Calculated results with some random noise added

monoclinic HfO2, defect pair of substitutional S on the O site and substitutional La on the Hf site (S_{O}–La_{Hf})
functional: approximate HSE
remark: the host may rearrange around La_Hf–S_O(+3); a level of La_Hf–S_O may be missing
(+3/+1) level's depth below the conduction band minimum: 3.75 eV

4H-SiC, defect pair of a N interstitial defect and substitutional Cl on the C site (N_{i}–Cl_{C})
functional: approximate HSE
remark: Cl_C–N_i(+2) is lower with its parts further apart; N_i can rearrange into a lower defect
pairing energy (positive = bound) for (Cl_{C}-N_{i})^{••} formed from Cl_{C}^{••} + N_{i}^{×}: 1.03 eV